Estimates, from a fitted model

Columns: ML-estimated a lattice parameter [Å]; ML-estimated heat conductivity [W m⁻¹ K⁻¹]; ML-estimated bulk modulus B [GPa]
In₂SbO₂ (I4/mmm): 3.786 16 66
CuHfN₂ (R3̄m): 3.204 11 195
Be12Y (I4/mmm): 8.88 58 113
CsCa₃O₂NH₂ (P4̄2₁m): 7.52 1.9 45.0
EuNd₄NO₁₀ (P6₂22): 9.73 2.0 129
Ga₇Cu₂Ru (P4/mnc): 7.13 19 100
Cu2PdGa (F-43m): 5.543 80 145
LaNi₁.₆Cr₀.₁P₂ (I4/mmm): 4.865 10 114
Cu₃MnPt₄O₁₂ (Im3̄): 7.86 6.2 193
CeGaSb₂ (I4₁/amd): 6.72 3.1 67
Ta₃In (P4₂/n): 6.36 13 175
Al₂CN₂O₂ (P3̄m1): 4.399 9 132